Estimates, from a fitted model

For each compound: ML-estimated band gap [electron volts]; ML-estimated thermal conductivity [W/m·K]; ML-estimated energy of formation [eV/at.]
PrSmS3 = 2.2 1.4 -2.36
Ca0.98La0.02PbO3 = 2.4 2.3 -2.00
Cs2SeBr6 = 2.2 0.50 -1.08
Mg2In2Se5 = 2.1 2.2 -1.00
FeCr1.9Pr0.1O4 = 2.3 5.1 -2.18
SbAsH = 1.2 3.1 0.07
FeMnF6 = 2.8 3.4 -2.66
MgBiClO2 = 3.7 2.1 -1.98
CdInBrO2 = 2.9 3.6 -1.52
POBr = 4.0 2.9 -1.07
Cs2RbYI6 = 3.9 0.45 -1.74
Cu0.98La0.02O = 1.3 5.4 -0.84
Li2P1.9As0.1PdO7 [Imma] = 2.5 4.5 -2.27
BaZr0.79Bi0.21O3 = 3.8 2.7 -3.32
Li2Zn0.96Cd0.04SnS4 = 2.9 4.1 -1.06
Na0.8Cs0.2I = 5.4 0.79 -1.54